Q: What does ML-r2SCAN give for Ca2O(SO4) in P21/c?
A: The G-modulus is 32 GPa.

Q: What does ML-r2SCAN give for MgAl2ZrN4 in Pc, monoclinic?
A: The G-modulus is 78 GPa.

Q: What does ML-r2SCAN give for TiZn4Cu3F20 in P21?
A: The G-modulus is 32 GPa.

Task: estimate the ML-r2SCAN result for AgPdAuO4 in Pmc21.
Answer: G-modulus 27 GPa

Q: What does ML-r2SCAN+rVV10 give for Co2FeNb3Te6 in P31m, trigonal?
A: The G-modulus is 27 GPa.

Q: What does ML-r2SCAN give for MgZr in P4/mmm, tetragonal?
A: The G-modulus is 35 GPa.

Q: What does ML-r2SCAN give for NaSrP3O9·3H2O in P-1, triclinic?
A: The G-modulus is 18 GPa.

Q: What does ML-r2SCAN+rVV10 give for Sc3LiO in I4/mcm, tetragonal?
A: The G-modulus is 40 GPa.